V3Au on amorphous ZrO2 by ML-r²SCAN (remark: a learned potential made the glass) → work of adhesion W_ad for rigid separation 2.76 J/m^2
crystalline Ir3HfC4 on a-HfO2, with 7 interfacial O atoms per nm² by ML-r²SCAN (remark: a learned potential made the glass) → work of adhesion W_ad for rigid separation 2.88 J/m^2